Task: estimate the ML-vdW-DF-cx result for monoclinic As4CaY2Zr (space group No. 10).
Answer: estimated bandgap energy 0.0 eV

Q: What does ML-r2SCAN with HSE06's shift give for non-crystalline Ta0.81Hf0.19O2.41 (remark: a learned potential made the glass; this method failed a lab check)?
A: The estimated band gap energy by the Tauc method is 4.7 eV.

Task: estimate the ML-r2SCAN+U+rVV10 result for monoclinic Br6Cu2Np (space group No. 14) (remark: without LO-TO splitting).
Answer: highest Γ-point phonon frequency 220 cm^-1

Task: estimate the ML-r2SCAN and r2SCAN+rVV10 result for orthorhombic As2Li8Po (space group No. 71).
Answer: static dielectric constant ε0 15

Task: estimate the ML-r2SCAN with hybrid band edges result for an amorphous Ge0.9Sc0.1O1.95/1L MoTe2 stack (remark: a learned potential made the glass; this method failed a lab check).
Answer: CBO (Ge0.9Sc0.1O1.95 relative to MoTe2) 0.2 eV

Q: What does ML-r2SCAN give for the orthorhombic FeNi14O46Sb7SrV7 (130) surface (space group No. 36)?
A: The γ_surf is 0.9 J/m².

Task: estimate the ML-r2SCAN+rVV10 result for the trigonal As3Cd2KZn2 (2-1-11) surface (space group No. 143).
Answer: E_vac − E_VBM 4.0 eV

Task: estimate the ML-r2SCAN result for tetragonal BaPd5Si (space group No. 123).
Answer: unscreened plasma frequency 3.9 eV

Task: estimate the ML-r2SCAN result for triclinic AlGe8O50Si10TaZn10 (space group No. 2).
Answer: hole eff. mass 6 m0

Q: What does ML-r2SCAN give for largely disordered Mg3Nb on amorphous Al2O3 (remark: a learned potential made the glass)?
A: The W_sep (unrelaxed) is 2.4 J/m².

Task: estimate the ML-r2SCAN+rVV10 result for amorphous 68.4HfO₂·31.6Al₂O₃ (remark: a learned potential made the glass).
Answer: elastic modulus (E) 156 GPa

Q: What does ML-HSE06 give for the monoclinic C2H3RbS3 (001) surface (space group No. 14) (from the bulk band edges)?
A: The E_vac − E_VBM is 5.7 eV.

Q: What does ML-r2SCAN+rVV10 give for Fm-3m NiSi2(110) on Pm-3m YB6(110) (remark: this method failed a lab check)?
A: The separation work is 2.4 J/m².

Q: What does ML-r2SCAN give for amorphous SiO2/HfO2 with an oxide layer of 75% Te and 25% Sm (remark: a learned potential made the glass; this method failed a lab check; the HfO2 is largely crystalline)?
A: The Vth shift is -0.70 V.

Task: estimate the ML-r2SCAN+rVV10 result for non-crystalline silicon barium oxynitride (Ba/(Si+Ba) = 0.11, N/(N+O) = 0.38) (remark: a learned potential made the glass).
Answer: elastic modulus (E) 107 GPa

Task: estimate the ML-r2SCAN+rVV10 result for P63/mmc Mg (10-11) deposited on Cmcm Ca3VN3 (100) (remark: this method failed a lab check).
Answer: separation work 1.0 J/m²